Estimates, from a fitted model

Columns: ML-estimated electronic dielectric constant; ML-estimated volume per atom [Å³]; ML-estimated Debye temperature [kelvin]; ML-estimated band gap energy [electronvolts]; ML-estimated bulk modulus K [GPa]
MnN<sub>2</sub>, 8, 10.95, 490, 1.9, 100
ZrMgNa<sub>2</sub>Se<sub>4</sub>, 6.3, 23.2, 263, 2.3, 41
CoFeMn<sub>2</sub>S<sub>6</sub>, 12, 17.18, 359, 0.8, 66
Al<sub>0.79</sub>Ga<sub>0.21</sub>N, 4.3, 10.64, 843, 5.3, 200
Sn2Sb2Te4S, 33, 30.4, 174, 0.57, 36
Al<sub>2</sub>Na<sub>3</sub>As<sub>3</sub>, 7.2, 23.2, 267, 1.6, 34
Fe<sub>0.33</sub>VTe<sub>0.04</sub>Se<sub>1.96</sub>, 15, 18.76, 259, 0.44, 66
Ag<sub>0.98</sub>Cu<sub>0.02</sub>YSiS<sub>4</sub> [P2<sub>1</sub>/c, No. 14], 6.0, 21.3, 285, 3.0, 55